At the ML-RPBE level, the (101) surface of CsRb2VSe3S (space group Pnma) shows an O adsorption energy (RPBE) of 1.4 eV. According to an ML model of the study of adsorption in HSE06+D4 (starting from r2SCAN's structures), a (001)-oriented orthorhombic La<sub>3</sub>InGe surface (space group Fmmm) has an E<sub>ads</sub>(N) from HSE06+D4 of -2.4 eV. At the ML-RPBE level, the (20-1) surface of CaNiSnN2 (space group C2/m) shows an O adsorption energy (RPBE) of 0.7 eV. According to an ML model of the study of adsorption in HSE06+D4 (starting from r2SCAN+rVV10's structures), the (10-17) surface of Cd2SeS (space group R-3m) has an E<sub>ads</sub>(O) from HSE06+D4 of 2.1 eV. According to ML-BEEF-vdW, on RPBE's structures, a (210)-oriented orthorhombic HfO<sub>2</sub> surface (space group Pca2<sub>1</sub>) has an adsorption energy ΔE_H calculated with the BEEF-vdW functional of 1.0 eV. At the ML-BEEF-vdW, on RPBE's structures level, the (105) surface of SmScSi (space group I4/mmm) shows an adsorption energy ΔE_Cl calculated with the BEEF-vdW functional of -3.0 eV. According to an ML model of the study of adsorption in HSE06+D4 (starting from r2SCAN's structures), a (110)-oriented cubic RhCu surface (space group Pm-3m) has an E<sub>ads</sub>(H) from HSE06+D4 of -0.8 eV. At the ML-r2SCAN level, a (101)-oriented orthorhombic Zr<sub>2</sub>PdPt<sub>4</sub>Rh<sub>3</sub>Au<sub>2</sub> surface (space group Pnma) shows a ΔE_H* (r2SCAN) of -0.8 eV. According to an ML model of the study of adsorption in HSE06+D4 (starting from r2SCAN's structures), the (101) surface of CaAlGeN3 (space group Cc) has an E<sub>ads</sub>(H) from HSE06+D4 of -1.0 eV. At the ML-r2SCAN level, the (001) surface of Zr4PdRu (space group P4/mmm) shows a ΔE_H* (r2SCAN) of -0.9 eV. At the ML-r2SCAN level, a (02-21)-oriented rhombohedral LaRhGe surface (space group R-3m) shows a ΔE_Cl* (r2SCAN) of -2.6 eV. At the ML model of the study of adsorption in HSE06+D4 (starting from r2SCAN+rVV10's structures) level, a (101)-oriented tetragonal Cs<sub>2</sub>GeBr<sub>4</sub>Cl<sub>2</sub> surface (space group I4/mmm) shows a ΔE<sub>ads</sub>(CO) at the HSE06-D4 level of -0.2 eV. According to ML-RPBE, a (011)-oriented orthorhombic Ti<sub>6</sub>CuGa surface (space group Pmna) has a ΔE<sub>ads</sub>(CO) at the RPBE level of -2.9 eV. According to an ML model of the study of adsorption in HSE06+D4 (starting from r2SCAN's structures), the (121) surface of SrCaCrF7 (space group Pnma) has a ΔE<sub>ads</sub>(CO) at the HSE06-D4 level of -0.8 eV. According to ML-RPBE, a (010)-oriented orthorhombic CaBi<sub>2</sub>O<sub>4</sub> surface (space group Imma) has a C adsorption energy (RPBE) of 4.4 eV. According to ML-RPBE, a (10-10)-oriented hexagonal VPt<sub>2</sub>Ta surface (space group P-6m2) has a N adsorption energy (RPBE) of -1.7 eV. At the ML-RPBE level, a (101)-oriented orthorhombic Y<sub>2</sub>La<sub>3</sub>Si<sub>5</sub> surface (space group Ibam) shows a H adsorption energy (RPBE) of -0.6 eV. According to ML-RPBE, a (301)-oriented tetragonal Ag<sub>8</sub>Ga surface (space group I4/mmm) has a N adsorption energy (RPBE) of 1.9 eV. At the ML model of the study of adsorption in HSE06+D4 (starting from r2SCAN's structures) level, the (001) surface of Ba4CaSe5 (space group I4/m) shows an E<sub>ads</sub>(F) from HSE06+D4 of 0.5 eV. According to an ML model of the study of adsorption in HSE06+D4 (starting from r2SCAN's structures), a (10-14)-oriented rhombohedral SrNi<sub>5</sub>P<sub>2</sub> surface (space group R-3m) has an E<sub>ads</sub>(O) from HSE06+D4 of -0.6 eV. At the ML-r2SCAN level, hexagonal ErCo₄B (112̄2) (space group P6/mmm) shows a ΔE_F* (r2SCAN) of -2.1 eV. According to ML-RPBE, a (01-18)-oriented rhombohedral Y<sub>4</sub>Ti<sub>4</sub>Tl<sub>2</sub>ZnPd<sub>13</sub> surface (space group R3m) has a H adsorption energy (RPBE) of -0.5 eV. At the ML-RPBE level, a (10-1)-oriented monoclinic Ba<sub>8</sub>PN<sub>2</sub> surface (space group C2/m) shows a H adsorption energy (RPBE) of -0.6 eV. At the ML-RPBE level, a (110)-oriented orthorhombic Sc<sub>3</sub>ZrBi surface (space group Cmmm) shows a N adsorption energy (RPBE) of -3.0 eV.